La2PrSbO7 (Imma, orthorhombic) by ML-r²SCAN -> cV(298 K) 0.34 J g⁻¹ K⁻¹
K2TiO3 (potassium metatitanate) (C2/c, monoclinic) by ML-r²SCAN -> cV(298 K) 0.70 J g⁻¹ K⁻¹
CsZr2Cr2O7Cl (Pma2, orthorhombic) by ML-r²SCAN+U -> cV(298 K) 0.45 J g⁻¹ K⁻¹
AgInP2Se6 (P-31c) by ML-r²SCAN+rVV10 -> cV(298 K) 0.30 J g⁻¹ K⁻¹
W4Rh2C (Fd-3m, cubic) by ML-r²SCAN -> cV(298 K) 0.16 J g⁻¹ K⁻¹
Co3S2 (R32) by ML-r²SCAN -> cV(298 K) 0.46 J g⁻¹ K⁻¹
Mg2Mn2OSe2F2 (I4/mmm, tetragonal) by ML-r²SCAN -> cV(298 K) 0.54 J g⁻¹ K⁻¹
MoAs3S8 (P3m1, trigonal) by ML-r²SCAN+rVV10 -> cV(298 K) 0.46 J g⁻¹ K⁻¹
BaMnS2 (Cmcm) by ML-r²SCAN+rVV10 -> cV(298 K) 0.37 J g⁻¹ K⁻¹
CsLaMo2O8 (P2/c, monoclinic) by ML-r²SCAN -> cV(298 K) 0.39 J g⁻¹ K⁻¹
Cr8Ge3Te9O36 (Pnnm) by ML-r²SCAN -> cV(298 K) 0.44 J g⁻¹ K⁻¹
CaCuZnF6 (P-31c) by ML-r²SCAN -> cV(298 K) 0.69 J g⁻¹ K⁻¹
GeNbOI2Cl2F (P1, triclinic) by ML-r²SCAN -> cV(298 K) 0.34 J g⁻¹ K⁻¹
Mo2SeF4 (R-3m, rhombohedral) by ML-r²SCAN -> cV(298 K) 0.43 J g⁻¹ K⁻¹
SrPdS2 (Cmcm, orthorhombic) by ML-r²SCAN+rVV10 -> cV(298 K) 0.35 J g⁻¹ K⁻¹
Na2Si2O5 (sodium disilicate) (Pbam, orthorhombic) by ML-r²SCAN -> cV(298 K) 0.84 J g⁻¹ K⁻¹
GaSc4Te8 (F-43m, cubic) by ML-r²SCAN -> cV(298 K) 0.24 J g⁻¹ K⁻¹
MnSn2(AlO3)2 (C2/m, monoclinic) by ML-r²SCAN+U+rVV10 -> cV(298 K) 0.47 J g⁻¹ K⁻¹
ScCu3Pt2 (P6/mmm) by ML-r²SCAN -> cV(298 K) 0.23 J g⁻¹ K⁻¹
Ag2GaBS4 (I-4) by ML-r²SCAN -> cV(298 K) 0.40 J g⁻¹ K⁻¹
ordered LiGa0.5Al0.5Se2 (I-4, tetragonal) by ML-r²SCAN -> cV(298 K) 0.42 J g⁻¹ K⁻¹
ZnScGaZrN4 (P3m1, trigonal) by ML-r²SCAN -> cV(298 K) 0.47 J g⁻¹ K⁻¹
Sn3P4 (P-43m, cubic) by ML-r²SCAN -> cV(298 K) 0.33 J g⁻¹ K⁻¹
K2GeSb2 (Ibam) by ML-r²SCAN+rVV10 -> cV(298 K) 0.31 J g⁻¹ K⁻¹